| Formula | Symmetry | Case | Theory | Remark | Result |
|---|---|---|---|---|---|
| TaMoO₅ | P1̄ | - | ML-r2SCAN+U | - | E_f -2.5 eV/atom |
| Tm₄SeS₅ (201) | C2/m | from the bulk band edges | ML-DFT (r2SCAN) | 4f levels left out | ionization potential (IP) 6.4 eV |
| KZnInF₆ | P3̄1c | - | ML-hybrid DFT (HSE06) | - | estimated band gap 6.6 eV |
| Ba₃SrCe₄Tl₈F₃₂ | P1̄ | - | ML-DD-r2SCANH | - | estimated band gap 4.2 eV |
| ZrTiWS₇ (001) | Pmma | - | ML-r2SCAN+rVV10 | - | surface energy γ 0.2 J m-2 |
| H35C28Br6NO4 | R3m | - | ML-r2SCAN, quasi-harmonic to first order | - | mean linear thermal expansion coefficient at 300 K from r2SCAN 26 ppm/K |
| non-crystalline silicon boron lithium oxide (B/(Si+B+Li) = 0.32, Li/(Si+B+Li) = 0.1) | - | - | ML-r2SCAN+rVV10 | a learned potential made the glass | mass density ρ_m 2.1 g cm⁻³ |
| Li4MgSeO6 | C2 | - | ML-DFT (r2SCAN) | without LO-TO splitting | highest-frequency Γ mode without LO–TO splitting 682 cm^-1 |